Rough figures, taken from calculations and perturbed at random.

The band offset VBM(film) − VBM(substrate) obtained with approximate r²SCAN+rVV10 with HSE06 band edges for zircon-type ZrSiO₄ (100)/zinc-blende ZnTe (110) is -4.3 eV.
The value we adopt for the approximate r²SCAN E(impurity at interface) − E(impurity in bulk Ge) of Li_i at the GaAs/Ge(001) heterointerface (1.55×10¹⁴ atoms/cm²) is about -0.08 eV.
At the approximate r²SCAN with HSE06 band edges level, the Schottky barrier Φ_n for YCu5 on AlGaN2(0001) (remark: this method failed its lab check) is about 1.95 eV.
For a system consisting of diffusion of the N(O)-V(O) complex in tetragonal O₃SrTi (singly positive) (remark: The test that the top is a first-order saddle didn't settle), the approximate r²SCAN barrier to long-range migration in three dimensions is 1.48 eV.
For reference, the approximate r²SCAN migration barrier height along [0 0 1] for Ru migration by the interstitial mechanism in GeO2 (P3121, α-quartz, charge +2, unpaired electrons: 2) (remark: If the spin changes on the way, to 4 unpaired electrons, the barrier in r2SCAN could be as low as 0.44 eV; If the spin changes on the way, to 4 unpaired electrons, the barrier in HSE06 could be as low as 0.42 eV) is about 0.75 eV.
Within the approximate r²SCAN approximation, the work of separation with slabs frozen at the interface geometry for Ni₃Nb in contact with HfSiO₄ (remark: a learned potential made the glass) takes the value about 0.7 J/m².
System: the Sn-for-Si substitution at plane 3, site 4 (4-fold coordinated by Si) in a-Ti₀.₅₀Si₀.₅₀-on-Si contact sample 14; functional: approximate HSE06 with spin–orbit coupling; ΔΦ_Bn: about -0.01 eV.
Going by approximate r²SCAN, the (+/-) defect level above the top of the valence band for the P–vacancy complex (P(Te)–V(Te)) in TeZn (remark: the host may rearrange around P_Te–v_Te(-1); P_Te–v_Te can rearrange into a lower defect) should be about 0.86 eV.
Note that the approximate r²SCAN activation energy of the diffusion coefficient for diffusion of the Ga(Rh)-V(Rh) complex in Rh is 3.3 eV.
